| crystal | symmetry | system | theory | remark | result |
|---|---|---|---|---|---|
| Bi₂Ge₃O₉ | P6₃/m, no. 176 | As_Ge center | ML-r2SCAN with HSE06 band edges | further charges may be stable | transition level above valence band (0/-1) 3.05 eV |
| BiNaSeO | C2/c, no. 15 | - | ML-r2SCAN+rVV10 | - | shear modulus 20.9 GPa |
| Fe(100) [Im3̄m]/LaAlO₃(112̄0) [R3̄c] contact | - | - | ML-r2SCAN+rVV10 with HSE06 band edges | this method failed a lab check | electron barrier 1.17 eV |
| two-layer ThNI | - | - | ML-r2SCAN+rVV10 | this method failed a lab check | work of separation 0.277 J/m² |
| ordered Ba₀.₅Ca₀.₅MgSi | P3̄m1, no. 164 | - | ML-r2SCAN meta-GGA | without LO-TO splitting | highest zone-center phonon 316 cm⁻¹ |
| Mg(101̄0)/monolayer GaTe | - | - | ML-r2SCAN+rVV10 | - | unrelaxed work of separation 0.32 J/m² |
| Al₀.₈₅Sr₀.₁₅O₀.₉₃₃N₀.₃₂₈ glass | - | - | ML-r2SCAN meta-GGA | a learned potential made the glass | static dielectric constant 9.7 |
| Si₀.₇₆Al₀.₂₄O₀.₉₆N₀.₆₁₄ glass | - | - | ML-r2SCAN+rVV10 | a learned potential made the glass | Young's modulus 150 GPa |
| Zr₀.₈₅Si₀.₁₅O₁.₅₅₆N₀.₂₉₆ glass | - | - | ML-r2SCAN+rVV10 | a learned potential made the glass | density 5.13 g/cm³ |
| amorphous Hf24Se46Te30 | - | - | ML-r2SCAN+rVV10 | a learned potential made the glass | density 6.70 g/cm³ |
| 35.1Al₂O₃-37.8SiO₂-18.9TiO₂-8.1HfO₂ glass (mol%) | - | - | ML-r2SCAN with HSE06's shift | a learned potential made the glass; this method failed a lab check | estimated Tauc gap 4.45 eV |
| Sr2ScO3Cl | P-421m | (100) surface | ML-r2SCAN+rVV10 | - | ionization energy 4.85 eV |